# Predictions of a model fitted to DFT for materials that may not exist

## amorphous Sn48Zn33Ta14Ga5 oxide
ML-r2SCAN+rVV10 results
remark: a learned potential made the glass
density: 6.62 g/cm³

## amorphous W38Si17Al45
ML-r²SCAN results
remark: a learned potential made the glass
density: 9.40 g/cm³

## Fe₄₁Co₁₉Mo₁₉P₂₁ amorphous alloy (at.%)
ML-r²SCAN results
remark: a learned potential made the glass
density: 7.92 g/cm³

## amorphous As15In25Ge12Se48
ML-r2SCAN+rVV10 results
remark: a learned potential made the glass
density: 5.27 g/cm³

## Ni₅₁Fe₂₅Ta₁₂Hf₁₂ amorphous alloy (at.%)
ML-r²SCAN results
remark: a learned potential made the glass
density: 11.15 g/cm³

## a-(GeO₂)₀.₅₄₃(Ga₂O₃)₀.₁₅₆(ZnO)₀.₃₀₁
ML-r2SCAN+rVV10 results
remark: a learned potential made the glass
density: 4.78 g/cm³

## amorphous Ge39Te31Se23S7
ML-r2SCAN+rVV10 results
remark: a learned potential made the glass
density: 4.82 g/cm³

## amorphous B64Si19Zr17 oxide
ML-r2SCAN+rVV10 results
remark: a learned potential made the glass
density: 2.61 g/cm³

## amorphous Si49Y30Al21 oxynitride with 56% N
ML-r2SCAN+rVV10 results
remark: a learned potential made the glass
density: 3.77 g/cm³

## a-Si$_{28.2}$Y$_{4.5}$B$_{1.7}$O$_{65.6}$
ML-r2SCAN+rVV10 results
remark: a learned potential made the glass
density: 2.60 g/cm³

## amorphous Al80B13Ge7 oxide
ML-r2SCAN+rVV10 results
remark: a learned potential made the glass
density: 3.22 g/cm³

## amorphous Ge19In30Te51
ML-r2SCAN+rVV10 results
remark: a learned potential made the glass
density: 5.75 g/cm³

## a-Si₀.₉₄Al₀.₀₆O₁.₃₃₇N₀.₄₂₂
ML-r2SCAN+rVV10 results
remark: a learned potential made the glass
density: 2.49 g/cm³

## amorphous Fe64P20Nb16
ML-r²SCAN results
remark: a learned potential made the glass
density: 7.36 g/cm³

## amorphous Sn61Hf26Ti13 oxide
ML-r2SCAN+rVV10 results
remark: a learned potential made the glass
density: 7.05 g/cm³

## a-As₃Te₈₆Se₄S₇ (at.%)
ML-r2SCAN+rVV10 results
remark: a learned potential made the glass
density: 5.52 g/cm³

## amorphous Si52Hf48 oxynitride with 6% N
ML-r2SCAN+rVV10 results
remark: a learned potential made the glass
density: 5.59 g/cm³

## amorphous Ge36As26Ga38
ML-r2SCAN+rVV10 results
remark: a learned potential made the glass
density: 5.32 g/cm³

## a-Zr₀.₃₉Hf₀.₂₇Si₀.₁₈Sr₀.₁₆O₀.₉₉₈N₀.₅₆₁
ML-r2SCAN+rVV10 results
remark: a learned potential made the glass
density: 6.03 g/cm³

## amorphous Se72Ge21Hf7 oxide
ML-r2SCAN+rVV10 results
remark: a learned potential made the glass
density: 4.41 g/cm³

## amorphous Si65B21Hf14 oxide
ML-r2SCAN+rVV10 results
remark: a learned potential made the glass
density: 2.99 g/cm³

## amorphous In16Ge5Sn7Se72
ML-r2SCAN+rVV10 results
remark: a learned potential made the glass
density: 4.98 g/cm³

## amorphous Nb88Ti7B5 oxide
ML-r2SCAN+rVV10 results
remark: a learned potential made the glass
density: 4.06 g/cm³

## a-Si₁₆As₁₁Se₄₆S₂₇ (at.%)
ML-r2SCAN+rVV10 results
remark: a learned potential made the glass
density: 3.22 g/cm³